Neural-network predictions for real and hypothetical materials.

## MgBe2Te3As6 (Pmmn)
ML-r2SCAN, without spin-orbit coupling, averaged at 300 K, over all directions results
average hole effective mass: 0.33 m_0

## K2Zn3Sn2F12 (P2_13)
ML-r2SCAN+U results
estimated energy band gap: 4.43 eV